Estimated by a model fitted to DFT

sapphire (alumina), I-Ge pair (I_O–Ge_Al); estimated hybrid DFT (HSE06) (remark: shallow levels aren't counted); charge-state transition level (2+/0) referenced to the VBM 4.92 eV
HfO2 [Pca21], C on Hf's site next to Te on O's site; surrogate hybrid DFT (HSE06) (remark: shallow levels aren't counted); charge-state transition level (5−/6−) referenced to the VBM 5.8 eV
3C-silicon carbide, vacancy-assisted diffusion of substitutional Zr on Si sites, q = +2; ML-DFT (r2SCAN); migration barrier 6.01 eV
MgO [Fm-3m], interstitial Co next to interstitial Mg; ML-predicted hybrid DFT (HSE06) (remark: shallow levels aren't counted); charge-state transition level (+/0) referenced to the VBM 6.04 eV
ordered Hf0.5Zr0.5O2 [Pc, monoclinic], Fe-vacancy pair (Fe_i–v_Hf), alloy in an ordered configuration; surrogate hybrid DFT (HSE06) (remark: shallow levels aren't counted); charge-state transition level (2−/3−) referenced to the VBM 3.71 eV
α-quartz silica, Ge-Be pair (Ge_Si–Be_Si); surrogate hybrid DFT (HSE06) (remark: shallow levels aren't counted); charge-state transition level (0/−) referenced to the VBM 2.15 eV
monoclinic zirconia [P2_1/c, monoclinic], C-Be pair (C_O–Be_Zr); estimated hybrid DFT (HSE06) (remark: shallow levels aren't counted); charge-state transition level (4+/2+) referenced to the VBM 2.54 eV
zincblende zinc sulfide [F-43m, cubic], Cr-Br pair (Cr_i–Br_S); ML-hybrid DFT (HSE06) (remark: shallow levels aren't counted); charge-state transition level (0/−) referenced to the VBM 3.16 eV
zinc-blende GaP [F-43m], In on Ga's site next to Si on Ga's site; ML-hybrid DFT (HSE06); complex binding energy for In_Ga⁰ + Si_Ga⁺ → (In_Ga-Si_Ga)⁺ (positive = bound) 0.05 eV
wurtzite GaN [P63mc], Ti on Ga's site next to interstitial K; ML-predicted hybrid DFT (HSE06); complex binding energy for neutral defects (positive = bound) 0.21 eV
wurtzite AlN [P63mc], Sc on Al's site next to interstitial Cr; ML-hybrid DFT (HSE06); complex binding energy for Sc_Al⁰ + Cr_i²⁺ → (Sc_Al-Cr_i)²⁺ (positive = bound) 0.28 eV
ZB gallium arsenide, Sr-B pair (Sr_Ga–B_Ga); ML-estimated hybrid DFT (HSE06); complex binding energy for B_Ga⁰ + Sr_Ga⁰ → (B_Ga-Sr_Ga)⁰ (positive = bound) 0.48 eV
beta-gallium oxide, Ni-Fe pair (Ni_Ga–Fe_Ga); estimated hybrid DFT (HSE06); complex binding energy for Fe_Ga⁰ + Ni_Ga⁺ → (Fe_Ga-Ni_Ga)⁺ (positive = bound) 0.07 eV
CaF2 [Fm-3m], O on F's site next to Si on Ca's site; surrogate hybrid DFT (HSE06); complex binding energy for O_F⁻ + Si_Ca²⁺ → (O_F-Si_Ca)⁺ (positive = bound) 2.48 eV
rhombohedral LaAlO3 [R-3c], Sc on La's site next to Sr on La's site; surrogate hybrid DFT (HSE06); complex binding energy for Sc_La⁺ + Sr_La⁺ → (Sc_La-Sr_La)²⁺ (positive = bound) 0.29 eV
c-indium oxide, vanadium in an interstitial position next to Cu in an interstitial position; surrogate hybrid DFT (HSE06) (remark: shallow levels aren't counted); charge-state transition level (3+/2+) referenced to the VBM 1.92 eV
hafnon (hafnium silicate), vacancy-Mg pair (v_Hf–Mg_Si); ML-estimated hybrid DFT (HSE06) (remark: shallow levels aren't counted); charge-state transition level (0/2−) referenced to the VBM 1.96 eV
cubic yttrium oxide, P-N pair (P_O–N_O); ML-estimated hybrid DFT (HSE06) (remark: shallow levels aren't counted); charge-state transition level (2+/+) referenced to the VBM 2.89 eV
hexagonal lanthanum oxide, Co-Ge pair (Co_i–Ge_La); estimated hybrid DFT (HSE06) (remark: shallow levels aren't counted); charge-state transition level (3+/2+) under the CBM 3.09 eV
carbon (C) [Fd-3m, cubic], Te-Be pair (Te_C–Be_C); ML-estimated hybrid DFT (HSE06) (remark: shallow levels aren't counted); charge-state transition level (2+/+) referenced to the VBM 0.65 eV
β-silicon nitride, C diffusing interstitially, q = +2; ML-predicted hybrid DFT (HSE06); migration barrier 1.13 eV
BN [F-43m], C on B's site next to interstitial Na; estimated hybrid DFT (HSE06); complex binding energy for C_B⁺ + Na_i⁺ → (C_B-Na_i)²⁺ (positive = bound) -0.77 eV
alpha-quartz germanium dioxide [P3_121, trigonal], Cl-Ag pair (Cl_i–Ag_Ge); surrogate hybrid DFT (HSE06); complex binding energy for Ag_Ge⁰ + Cl_i⁺ → (Ag_Ge-Cl_i)⁺ (positive = bound) 1.37 eV
zincblende zinc telluride, F diffusing interstitially, q = +1; ML-estimated DFT (r2SCAN); migration barrier 0.74 eV